ML-HSE06 hybrid DFT gives melt-quenched amorphous SrSiMgOx (Sr:Si:Mg = 45:33:22) (remark: a learned potential made the glass) a predicted bandgap energy with band tails included of 5.04 eV.
ML-r2SCAN meta-GGA gives Ge/Ru site exchange in Ru21Ge2Th6 in Fm-3m, No. 225 (charge: 0) an energy cost of swapping two nearby atoms of 0.13 eV.
ML-r2SCAN+rVV10 gives InGe5SbTe6As2Se3 in C2/c an isotopically pure average lattice thermal conductivity at room temperature (r2SCAN, BTE) of 1.09 W m⁻¹ K⁻¹.
ML-r2SCAN with HSE06 band edges predicts that Nb2AlC on InAlP2(001) (remark: this method failed a lab check) has an electron Schottky barrier of 0.92 eV.
ML-r2SCAN meta-GGA predicts that NaPdSn in F-43m, No. 216 (remark: without LO-TO splitting) has an ω_max(Γ) of 176 cm^-1.
ML-r2SCAN+rVV10 gives LiTaO3 (11−20) covered by Bi (0001) (remark: this method failed a lab check) a reversible work per unit area to separate the interface into two free surfaces of 0.35 J/m^2.
ML-r2SCAN+rVV10 gives the TaC (100)/1L-MoSSe (S side down) contact an unrelaxed work of adhesion of 0.82 J/m^2.
ML-r2SCAN meta-GGA predicts that melt-quenched amorphous Si-Ta-Sc-O-N (cation ratio Si:Ta:Sc = 85:11:4, N/(N+O) = 0.39) (remark: a learned potential made the glass) has a ΔE_form of -2.10 eV atom⁻¹.
ML-r2SCAN meta-GGA gives LaPoF in P63/mmc, No. 194 an isotopically pure average lattice thermal conductivity at room temperature (r2SCAN, BTE) of 3.14 W m⁻¹ K⁻¹.
ML-r2SCAN+rVV10 predicts that trigonal MgI2 (0001)/orthorhombic FeSe2 (010), fit 2 (remark: this method failed a lab check) has a work per unit area to separate the interface into two free surfaces of 0.23 J/m^2.
ML-r2SCAN with HSE06's shift predicts that amorphous Sb8In8Se77Te7 (remark: a learned potential made the glass; this method failed a lab check) has a predicted Tauc gap of 1.10 eV.
ML-r2SCAN meta-GGA predicts that amorphous Sb84Ge13B3 oxide (remark: a learned potential made the glass) has a static dielectric constant of 14.2.